# A fitted model's guesses for possibly hypothetical materials (not calculations)

crystal & space group & method & hole effective mass in the ab plane [m_0] \\
\hline
Ra$_3$Li$_6$Se$_2$S$_4$ & R$\bar{3}$, No. 148 & ML-r2SCAN+rVV10 & 1.25 \\
BaPtWO$_6$ & P$\bar{3}$1c, No. 163 & ML-r2SCAN & 1.44 \\
FrSc(SiO$_3$)$_2$ & R$\bar{3}$, No. 148 & ML-r2SCAN+U & 3.7 \\
TiZn$_2$SnBi$_4$O$_{12}$ & I4mm, No. 107 & ML-r2SCAN+U & 1.06 \\
Ba$_3$Br$_2$F$_4$ & I4/mmm, No. 139 & ML-r2SCAN & 2.07 \\
KIrF6 & R-3 & ML-r2SCAN+rVV10 & 26.4 \\
In2UF6 & P-3m1 & ML-r2SCAN & 2.00 \\
TlGaSe$_2$ & R3, No. 146 & ML-r2SCAN & 0.84 \\